{"formula": "tetragonal Ga₂SiTe", "sg": "I-42d, No. 122", "xc": "ML-r2SCAN+rVV10", "predicted band gap [eV]": 1.07}
{"formula": "Li6NiBr8", "sg": "Fm-3m", "xc": "ML-r2SCAN+U", "hole mass [m_e]": 1.72}
{"formula": "hexagonal TmTa₃B₈", "sg": "P6/mmm, No. 191", "xc": "ML-r²SCAN", "bulk modulus [GPa]": 276}
{"formula": "amorphous aluminum lanthanum tantalum oxide (La/(Al+La+Ta) = 0.43, Ta/(Al+La+Ta) = 0.1)", "xc": "ML-HSE", "remark": "a learned potential made the glass", "predicted gap with tail states [eV]": 5.27}
{"formula": "monoclinic GaAl₂Sb₃", "sg": "Cc, No. 9", "case": "tellurium atom occupying a gallium lattice site, at the chemical potential limit most favorable to the defect", "xc": "ML-r2SCAN+rVV10 with HSE06 band edges", "remark": "further charges may be stable", "formation energy with Fermi level in mid gap [eV]": 2.34}
{"formula": "tetragonal KIr₂Si₂", "sg": "I4/mmm, No. 139", "case": "(Ir_Si + Si_Ir) defect complex, charge: 0", "xc": "ML-r²SCAN", "energy to exchange two nearby atoms [eV]": 3.95}
{"formula": "MgCu3Al2", "sg": "I-42m", "xc": "ML-r²SCAN", "predicted band gap [eV]": 0.00}
{"formula": "amorphous Zn58Ga25Si17 oxide", "xc": "ML-r2SCAN+rVV10", "remark": "a learned potential made the glass", "density [g/cm³]": 4.76}